Within ML-r²SCAN with HSE06 band edges, a K_Ba center in barium nickelate (space group #194) (optimal growth conditions for forming the defect) (remark: further charges may be stable) is found to have a formation energy with Fermi level in mid gap of 0.9 eV.
Within ML-r²SCAN+rVV10 with HSE06 band edges, an As_Se center in AlCuLa₂Se₅ (space group #36) (optimal growth conditions for forming the defect) (remark: further charges may be stable) is found to have a formation energy with Fermi level in mid gap of 1.0 eV.
Ga on Mg's site in MgBeS2 (space group I-42d) (in the growth that favours it most) was studied in ML-r²SCAN with HSE06 band edges (remark: further charges may be stable), where its formation energy with Fermi level in mid gap equals -0.1 eV.
Within ML-r²SCAN with HSE06 band edges, P vacancy in Be2AsP (space group P212121) (in the growth that favours it most) (remark: further charges may be stable) is found to have a formation energy with Fermi level in mid gap of 2.4 eV.